Estimates, from a fitted model

Reminder to self: ML-estimated room-temperature thermal conductivity of AlGaGePdSe7 = 1.7 W/(m K).
Reminder to self: ML-estimated room-temperature thermal conductivity of KYbO₂ = 4.4 W/(m K).
Reminder to self: ML-estimated room-temperature thermal conductivity of MgZn₂Sb₂ = 2.3 W/(m K).
Reminder to self: ML-estimated room-temperature thermal conductivity of K₀.₆Rb₁.₄O₅ = 1.9 W/(m K).
Reminder to self: ML-estimated room-temperature thermal conductivity of Tl₃SbSe₃ = 0.33 W/(m K).
Reminder to self: ML-estimated room-temperature thermal conductivity of NdPSe₂O = 0.51 W/(m K).
Reminder to self: ML-estimated room-temperature thermal conductivity of La₀.₅₄Sm₀.₄₆GaO₃ = 2.3 W/(m K).
Reminder to self: ML-estimated room-temperature thermal conductivity of Cs₃ReC₄O₁₆ (P1̄) = 3.5 W/(m K).